ordered Ba0.5Ca0.5O2 (P-1, triclinic) was studied in ML-HSE06, where its reflectance below the gap equals 0.076. FeIn6SeS9 (Cc, monoclinic) was studied in ML-HSE06, where its reflectance below the gap equals 0.165.